Estimates for ideal, clean interfaces

- HfMo$_2$(100) grown on BaNb$_4$O$_6$(100): ML-predicted r²SCAN+rVV10 work of separation 3.46 J/m²
- niobium digermanide (0001) grown on silver(110): ML-predicted r²SCAN+rVV10 work of separation 1.99 J/m²
- calcium(111) bonded to La-ended lanthanum oxyorthosilicate (010) (X1 oxyorthosilicate type): ML-predicted r²SCAN+rVV10 (remark: this method failed a lab check: a work of adhesion's change between two substrates) work of separation 0.91 J/m²
- Pm-3m YMg(110) on Pnma GdGaO3(100): ML-predicted r²SCAN+rVV10 (remark: this method failed a lab check: work of separation) work of separation 2.45 J/m²